Machine-learning estimates, not calculations

ML-estimated r2SCAN+rVV10 gives R-3m Ca2AsI (10-11) covered by Fm-3m Cu (111) (remark: this method failed a lab check: work of separation) an ideal work of separation (W_sep) of 0.82 J m-2.

ML-estimated r2SCAN+rVV10 gives Pnma Ni2Si(100) on Im-3m W(100) an ideal work of separation (W_sep) of 5.6 J m-2.

ML-estimated r2SCAN+rVV10 gives F-43m GaAs (100) covered by Pnma PtSi (100) (remark: this method failed a lab check: work of separation) an ideal work of separation (W_sep) of 1.91 J m-2.

ML-estimated r2SCAN+rVV10 gives Ce (001) on top of orthorhombic perovskite-type LaScO3 (001) (remark: this method failed a lab check: a work of adhesion's change between two substrates) a separation work of 1.71 J m-2.

ML-estimated r2SCAN+rVV10 gives Au(111) on TiAl-ended Ti3AlN(111) (antiperovskite structure) (remark: this method has passed no lab check, and failed one on pairs that react) a separation work of 3.32 J m-2.

ML-estimated r2SCAN+rVV10 predicts that Ibam Ti6Ge5 (110) covered by Fm-3m ZrN (100) has an ideal work of separation (W_sep) of 2.2 J m-2.

ML-estimated r2SCAN+rVV10 predicts that Pbca HfO2(010) on R-3c InBO3(10-11) has an ideal work of separation (W_sep) of 2.13 J m-2.

ML-estimated r2SCAN+rVV10 predicts that Pm-3m TlBr (110) covered by P-3m1 CaMg2Sb2 (0001) has an ideal work of separation (W_sep) of 0.64 J m-2.

ML-estimated r2SCAN+rVV10 gives Pb (001) on top of C (0001) (graphite type) (remark: this method failed its lab check) a separation work of 0.33 J m-2.

ML-estimated r2SCAN+rVV10 gives Pnma SrNbO3(101) on Fm-3m NaCl(100) (remark: this method failed a lab check: work of separation) an ideal work of separation (W_sep) of 1.09 J m-2.

ML-estimated r2SCAN+rVV10 gives Fm-3m YB12 (100) covered by R-3m Ti5Al2C3 (0001) an ideal work of separation (W_sep) of 4.92 J m-2.

ML-estimated r2SCAN+rVV10 predicts that P4/mmm FePt (100) covered by Immm Ti3B4 (001) has an ideal work of separation (W_sep) of 4.28 J m-2.

ML-estimated r2SCAN+rVV10 predicts that C2/m NbSb2 (001) covered by Pm-3m SmRh (110) has an ideal work of separation (W_sep) of 2.79 J m-2.

ML-estimated r2SCAN+rVV10 gives Pm-3m YbPd (111) covered by Pm-3m SrMg (110) an ideal work of separation (W_sep) of 2.06 J m-2.

ML-estimated r2SCAN+rVV10 gives I-42d CuAlS2 (110) covered by Im-3m W (100) (remark: this method failed a lab check: work of separation) an ideal work of separation (W_sep) of 2.75 J m-2.

ML-estimated r2SCAN+rVV10 gives Pm-3n Nb3Au (100) covered by Pm-3m YZn (100) an ideal work of separation (W_sep) of 3.54 J m-2.